Estimates, from a fitted model

ML-estimated highest optical phonon frequency [wavenumbers]:
EuAsS4 454
KAgN2 1487
Tl0.02Bi1.95S2.98 296
MgAlFeO4 749
Cu2PdBr6 274
ErCr3(NO3)4 1342
Sr2InSiAgS6 544
NaAs(TlO3)2 804